Estimates, from a fitted model

For each compound: ML-estimated point of fusion [K]; ML-estimated heat of formation [eV/atom]; ML-estimated room-temperature thermal conductivity [W/(m K)]; ML-estimated bulk modulus [GPa]
Y3Se4 (I-43d) | 2050, -2.1, 2.38, 78
ErBe12 | 1916, -0.19, 51, 120
PrFe (Pm-3m) | 1138, 0.03, 7.3, 54
H5Hf6ICl2 (P21/c) | 1384, -0.8, 9.1, 79
CsSmTe2 | 1565, -1.6, 1.13, 27.7
Cs0.62Rb0.38GaS2 | 1169, -1.3, 1.14, 24.9
LaCo0.9Cu0.1O2.982 | 1919, -2.6, 3.90, 151
MoCa2O5 | 1593, -2.8, 2.94, 71
HoTl3P2S8 | 1035, -0.78, 0.59, 26.1
EuSF3 | 895, -3.1, 2.20, 46.4
Dy4MnNi3 | 1154, -0.30, 8.0, 74
MoTa | 2935, -0.19, 114, 230
CeRh2Al5 | 1717, -0.8, 17.2, 118
TlI3 | 487, -0.34, 0.444, 10.3
AgRh3 (Pmmn) | 1669, 0.13, 70, 206
Gd2BiIr2IO8 | 1633, -2.0, 2.26, 118
TmCo2N | 1795, -0.8, 7.1, 189
Sm4SI10 | 1026, -1.7, 0.52, 20.5
LaHSeI2 | 823, -1.4, 0.91, 18.8
GdZn3 | 1224, -0.37, 18.0, 71
vanadium pentachloride | 319, -1.1, 1.28, 9.5
Sc5Mn3Ga3GeTe13 | 1234, -0.9, 1.12, 38.1
lanthanum monobromide (Pm-3m) | 1453, -1.6, 22.7, 51
ScTlCl6 | 638, -1.6, 0.90, 14.3
Yb2Ni | 907, -0.24, 4.00, 42.3
iron(III) iodide | 619, -0.30, 1.11, 12.8
CeTi | 1193, -0.04, 10.5, 44.9
La2Ag5SeIO12 | 1192, -1.3, 0.92, 84
PCo6 | 1443, -0.18, 15.7, 196
CaLa4O7 | 2451, -3.7, 1.98, 116
CuAs2F12 | 448, -2.1, 2.00, 17.0
osmium disilicide | 1932, -0.39, 19.9, 222